{"formula": "HfMgPd6", "sg": "P4/mmm", "xc": "ML-DFT-r2SCAN", "elastic constant C12 [GPa]": 134}
{"formula": "Mn5Nb3Ge2Mo4", "sg": "#156", "xc": "ML-DFT-r2SCAN", "root-mean-square Fermi velocity [×10⁵ m/s]": 1.76}
{"formula": "BrOF3", "sg": "#19", "case": "(001) facet, from the bulk band edges", "xc": "ML-DFT-HSE06", "E_vac − E_CBM [eV]": 5.17}
{"formula": "C20H34N4O8", "sg": "#2", "xc": "ML-DFT-r2SCAN", "r²SCAN energy gap without spin-orbit interaction [eV]": 3.73}